Estimated by a model fitted to DFT

zincite (ZnO), complex of boron on the zinc site and a hydrogen atom at an interstitial site by ML-HSE06 (remark: shallow levels aren't counted) -> +2/0 thermodynamic level (from VBM) 2.52 eV
Cu2O (Pn-3m), Nb_Cu-V_O complex by surrogate HSE06 (remark: shallow levels aren't counted) -> location of ε(+2/+1) above the valence band edge 1.01 eV
low quartz (SiO2), B_Si substitutional defect next to substitutional Cd on the Si site by ML-HSE06 (remark: shallow levels aren't counted) -> (+1/0) level measured from the valence band maximum 0.34 eV
monoclinic HfO2 (P21/c), Si on O's site next to Zr on Hf's site by ML-estimated HSE06 (remark: shallow levels aren't counted) -> ε(-1/-2) above the valence band maximum 3.42 eV
θ-Al2O3, In on the Al sublattice next to W on the Al sublattice by ML-HSE06 (remark: shallow levels aren't counted) -> transition level above valence band (+3/+2) 1.75 eV
cubic In2O3, Se_O-Ta_In complex by estimated HSE06 (remark: shallow levels aren't counted) -> thermodynamic charge transition level (+4/+2) from the valence band 0.75 eV
zinc-blende InP, nearest-neighbor pair of a K atom occupying an In site and F at a P site by ML-HSE06 (remark: shallow levels aren't counted) -> +1/0 thermodynamic level (from VBM) 0.1 eV
diamond-cubic Ge (Fd-3m), Mn on Ge's site next to a vacancy of Ge by ML-estimated HSE06 (remark: shallow levels aren't counted) -> E(-2/-3) − E_VBM 0.66 eV
4H-SiC, first-neighbour pair formed by one Mg atom in place of a host C atom and Si substituting for C by ML-predicted HSE06 (remark: shallow levels aren't counted) -> transition level above valence band (+2/+1) 0.76 eV
wurtzite BeO (P63mc), nearest-neighbor pair of nitrogen in place of one oxygen atom and substitutional boron on the beryllium sublattice by ML-HSE06 (remark: shallow levels aren't counted) -> (0/-2) level measured from the valence band maximum 8.28 eV
zinc-blende CdTe, interstitial Cr next to interstitial H by ML-estimated HSE06 (remark: shallow levels aren't counted) -> +3/+2 charge-state transition energy above the VBM 0.01 eV
C (Fd-3m), Au on C's site next to Si on C's site by surrogate HSE06 (remark: shallow levels aren't counted) -> position of the 0/-1 level above the VBM 1.84 eV
cassiterite (SnO2), Cu atom at an interstitial site beside a Se atom occupying an O site by estimated HSE06 (remark: shallow levels aren't counted) -> +5/+4 thermodynamic level (from VBM) 0.09 eV
fluorite CaF2, Sn_Ca-V_F pair by ML-predicted HSE06 (remark: shallow levels aren't counted) -> (0/-1) level measured from the valence band maximum 7.53 eV
silicon, Ag_Si-Cl_Si complex by estimated HSE06 (remark: shallow levels aren't counted) -> thermodynamic +2/+1 level above the valence band 0.14 eV
zinc-blende GaP (F-43m), Nb_Ga substitutional defect and the Be-on-Ga substitution side by side by ML-estimated HSE06 (remark: shallow levels aren't counted) -> transition level above valence band (+1/0) 0.88 eV